Learned estimates of DFT results for known or invented materials

Compound	Symmetry	Case	Method	Remark	Result
trigonal Al₃Pt₄Sr₂	P3̄m1, no. 164	-	ML-r²SCAN	-	absorptive part of the interband relative permittivity at 0.5 eV 68
tetragonal Ni₄Ca₂SbAs₃	P4̄m2, no. 115	-	ML-r²SCAN	-	absorptive part of the interband relative permittivity at 5 eV 7.97
tetragonal WScO₄Cl	P4/nmm, no. 129	at 300 K	ML-r²SCAN	-	anharmonic phonon line width in % of frequency (heat-capacity-weighted average) 4.99
monoclinic GaInSe₃	Cc, no. 9	-	ML-r2SCAN and r2SCAN+rVV10	-	optical polarizability 21.0 Å³ per formula unit
HgH4TeO6	Pna21	-	ML-r2SCAN + SOC	-	valence-band spin splitting Δ_v 5.38 meV
hexagonal Th₂N₂S	P6₃/mmc, no. 194	-	ML-r²SCAN	-	effective mass of electrons in the (001) plane 0.54 m0
rhombohedral RuAu₈	R3̄m, no. 166	-	ML-r²SCAN	-	cohesive energy 3.63 eV atom⁻¹
Ag3NiGa2	P4/mmm	-	ML-r²SCAN	-	C13 103 GPa
tetragonal Cu₂Ni₅Mo	I4/mmm, no. 139	-	ML-r²SCAN	-	C12 178 GPa
tetragonal Pt₉Pd₂Ru	P4/mmm, no. 123	-	ML-r²SCAN	-	bandgap calculated with spin–orbit coupling (SOC) 0.00 eV
monoclinic Ti₂GeSi	P2₁/m, no. 11	-	ML-r²SCAN	-	ZPE 47.0 meV/atom
K2P2S6	P-4b2	-	ML-r²SCAN	-	κ_L,min 0.452 W/m-K
tetragonal In₃Mn₂	P4̄c2, no. 116	-	ML-r²SCAN	-	real dielectric function ε_1(633 nm) -7.7
tetragonal SnCoMg₂	P4/mmm, no. 123	-	ML-r²SCAN	-	ω_p,max 6.07 eV
Al0.5625Ga0.4375As/AlAs0.0625Sb0.9375 on GaP0.375Sb0.625(001)	-	-	ML-HSE06 + SOC	-	predicted band gap E_g of AlAs₀.₀₆₂₅Sb₀.₉₃₇₅ 1.08 eV
Ca8Ag2Sc	C2/m	-	ML-r²SCAN	-	real dielectric function ε_1(633 nm) -9.2
La2MnO6	P321	-	ML-r2SCAN+U	-	absorptive part of the interband relative permittivity at 1.5 eV 1.88
cubic FeGd₄As₁₂	Im3̄m, no. 229	-	ML-r²SCAN	-	unscreened Drude ħω_p 3.17 eV
hexagonal In₄Ni₂Pt₃	P6̄, no. 174	-	ML-r²SCAN	-	Debye temperature 236 K
BaCa5Se2S5	I4	-	ML-r²SCAN	-	hole effective mass along the c axis 1.01 m0
monoclinic Mg₄La₅Sb₅I₄	C2/m, no. 12	-	ML-r2SCAN+rVV10	-	ω_p,max 2.55 eV
orthorhombic NbCu₃Te₂Se₂	Cmm2, no. 35	-	ML-r²SCAN	-	elastic modulus 61 GPa
orthorhombic SnAg₅	Cmmm, no. 65	-	ML-r²SCAN	-	absorptive part of the interband relative permittivity at 0.75 eV 41.4
Zr3Ir on F-terminated diamond(001)	-	-	ML-r2SCAN with HSE06 band edges	this method failed a lab check	p-type SBH 4.70 eV
Rb2Cr2O(PtO4)2	Pnma	-	ML-r2SCAN+U shifted to the HSE06 gap	-	index of refraction along c at a wavelength of 589 nm 2.50
rhombohedral Rh₂PdBa₇O₁₂	R32, no. 155	-	ML-r²SCAN	-	F_vib(200 K) 32.1 meV/atom
tetragonal AuPdRu	P4/nmm, no. 129	-	ML-r²SCAN	-	C12 130 GPa
HfIrAuZn	I-4m2	-	ML-r²SCAN	-	reflectance at the dip minimum 46.5 %
tetragonal SnIn₂Ti₅	I4/mmm, no. 139	-	ML-r²SCAN	-	first (lowest) plasmon energy 15.0 eV
hexagonal Hg₃Ac(101̄0) slab	P6₃/mcm, no. 193	-	ML-r2SCAN+rVV10	-	azimuthally averaged tensile surface stress 0.64 N/m
hexagonal HfB₂ (101̄1)/rock-salt PaN (111) junction	-	-	ML-r2SCAN+rVV10	-	shortest distance across the interface 2.52 Å
triclinic W₉Mo₃Zr₈C₂₀	P1, no. 1	-	ML-r²SCAN	-	λ × ρ_0 35.5 ×10⁻¹⁶ Ω m²